## MgZr8C4 (I4/m)
ML-r2SCAN meta-GGA results
shear modulus: 57 GPa

## AgBe6Ga4SbO15 (R3m, rhombohedral)
ML-r2SCAN meta-GGA results
shear modulus: 95 GPa

## Er4SiSe3 (Pmm2, orthorhombic)
ML-r2SCAN+rVV10 results
shear modulus: 53 GPa

## Na4CaMg2Zn2H14 (I4_1/a, tetragonal)
ML-r2SCAN meta-GGA results
shear modulus: 22.9 GPa